Approximate values from a learned model for materials that may not exist

- Bi<sub>2</sub>MnO<sub>9</sub> (space group No. 36): ML-r2SCAN+U+rVV10 and HSE06 maximum longitudinal g coefficient 68 mV m/N
- WCa<sub>3</sub>N<sub>4</sub> (space group No. 31): ML-r²SCAN maximum longitudinal g coefficient 248 mV m/N
- Zn<sub>2</sub>Ge<sub>2</sub>As<sub>3</sub>P (space group No. 5): ML-r²SCAN maximum longitudinal g coefficient 10 mV m/N
- Al<sub>2</sub>HgTe<sub>4</sub> (space group No. 82): ML-r2SCAN+rVV10 and r2SCAN maximum longitudinal g coefficient 35 mV m/N
- Ag<sub>2</sub>CoGeSeS<sub>3</sub> (space group No. 1): ML-r2SCAN+rVV10 and r2SCAN maximum longitudinal g coefficient 62 mV m/N
- Al<sub>4</sub>CdP<sub>4</sub>Se (space group No. 160): ML-r²SCAN maximum longitudinal g coefficient 9 mV m/N
- ZnHgPt<sub>2</sub>Se<sub>4</sub> (space group No. 121): ML-r2SCAN+rVV10 and r2SCAN maximum longitudinal g coefficient 30 mV m/N
- Cu<sub>4</sub>VSrO<sub>8</sub> (space group No. 36): ML-r2SCAN+U and HSE06 maximum longitudinal g coefficient 27 mV m/N